Machine-learning estimates, not calculations

According to ML-r2SCAN+rVV10, P-6m2 TaN(10-10) on C2/m CuAl(001) has a work of separation (WoS) of 2.59 J m-2.

At the ML-r2SCAN+rVV10 level, monoclinic BiVO$_4$(110) with a hexagonal Zr(10$\bar{1}$0) overlayer (remark: this method failed a lab check: work of separation) shows a work of separation (WoS) of 3.39 J m-2.